ML estimates for real and hypothetical materials.

We ran ML-r2SCAN and PBEsol on triclinic Gd3(GaO3)S3 [P-1] and found that its highest polar longitudinal frequency is 625 cm-1.
We ran ML-r2SCAN+rVV10 and r2SCAN on orthorhombic GaAlAs2S8 [P222] and found that its highest polar longitudinal frequency is 498 cm-1.
We ran ML-r2SCAN and HSE06 on orthorhombic BaCu(CO3)Cl2 [Pbcm] and found that its highest polar longitudinal frequency is 1590 cm-1.
We ran ML-r2SCAN on ScGaO3 [Pm-3m] and found that its highest polar longitudinal frequency is 738 cm-1.
We ran ML-r2SCAN on hexagonal BaSnSi3O9 [P-6c2] and found that its highest polar longitudinal frequency is 1129 cm-1.
When monoclinic Rb9Li9Ca2ZnSb8 [C2] is calculated with ML-r2SCAN and r2SCAN+rVV10, the highest polar longitudinal frequency is 352 cm-1.
When rhombohedral (SF3)(BF4) [R3] is calculated with ML-r2SCAN, the highest polar longitudinal frequency is 1247 cm-1.
We ran ML-r2SCAN on Sr10(PO4)6S [P-3] and found that its highest polar longitudinal frequency is 1127 cm-1.
When SrP2N4 [Pm] is calculated with ML-r2SCAN and r2SCAN+rVV10, the highest polar longitudinal frequency is 1284 cm-1.
We ran ML-r2SCAN on hexagonal RhTa7O19 [P6322] and found that its highest polar longitudinal frequency is 921 cm-1.
We ran ML-r2SCAN+rVV10 and r2SCAN on hexagonal RbHoS2 [P63/mmc] and found that its highest polar longitudinal frequency is 301 cm-1.
When KTiO3 [C2221] is calculated with ML-r2SCAN, the highest polar longitudinal frequency is 970 cm-1.